However they are worded, all statements below give machine-learned estimates of the named method's results, not calculations or measurements. Some random noise has been added.

If you need the work of separation (relaxed separated slabs minus the joined interface, per unit area, with the impurity on its preferred side) for NiAl(110)/VSi<sub>2</sub>(11-21) with C at 1/2 monolayer coverage between film and substrate (remark: this method has passed no lab check, and failed one on pairs that react), ML-estimated r2SCAN+rVV10 gives about 2.29 J/m².
In ML-estimated r²SCAN, the relaxed separation work (lower of the values for leaving the impurity on the film or on the substrate) associated with RuAl(110) on WB(112) with 13.0 atoms/nm² of C where the two meet (remark: not checked against measurements) is 2.63 J/m².
For Bi(0001) in contact with CoSi<sub>2</sub>(111) across an interface containing Al at a coverage of 2.43 ML (remark: this method has passed no lab check, and failed one on pairs that react), the ML-estimated r2SCAN+rVV10 film-substrate work of separation (including relaxation, with the impurity remaining on the surface where it is more stable) is 1.0 J/m².
The ML-estimated r²SCAN data give the interfacial work of separation (both surfaces relaxed, impurity retained by the one that binds it more strongly) for the Ir(111)/OsB<sub>2</sub>(110) junction incorporating O at 6.0 atoms per nm² (remark: not checked against measurements) as 1.22 J/m².
In the case of α-cristobalite-structured SiO<sub>2</sub>(111) covered first with 11.4 atoms/nm² of Cr and then with Ag(111) (remark: not checked against measurements), the relaxed separation work (lower of the values for leaving the impurity on the film or on the substrate) from ML-estimated r²SCAN is about 1.3 J/m².
Next is the Fe(110)/NaCl(110) interface after the addition of 4.6e14 atoms/cm² of S (remark: this method failed a lab check: a work of adhesion's change between two substrates), where ML-estimated r2SCAN+rVV10 puts the relaxed separation work at 0.5 J/m².
The relaxed work of separation (impurity left on the energetically preferred surface) obtained with ML-estimated r²SCAN for a film of Cr(110) on Na<sub>2</sub>O(111) with 13.5 S atoms per square nanometre at the interface (remark: not checked against measurements) is 0.4 J/m².
What does ML-estimated r²SCAN give for the relaxed interfacial work of separation of the Pt(001)/LiTaO<sub>3</sub>(10-10) boundary decorated with an amount of Si equivalent to 0.59 ML (remark: not checked against measurements)? about 1.1 J/m².
Next is Cu(001) bonded to MoSi<sub>2</sub>(001) with a sheet density of 9.8e14 C atoms per cm² in between (remark: not checked against measurements), where ML-estimated r²SCAN puts the interfacial work of separation (both surfaces relaxed, impurity retained by the one that binds it more strongly) at about 1.3 J/m².
The ML-estimated r2SCAN+rVV10 functional places the impurity-modified work of separation for the interface between Cd(0001) and B-terminated Ta<sub>2</sub>B(001) containing an amount of Zr equivalent to 0.54 ML (remark: this method has passed no lab check, and failed one on pairs that react) at 2.6 J/m².
For the relaxed work of separation of an interface holding an amount of Cl equivalent to 1.44 ML between La(111) and Ti<sub>2</sub>N(101) (remark: not checked against measurements), ML-estimated r²SCAN yields 0.8 J/m².
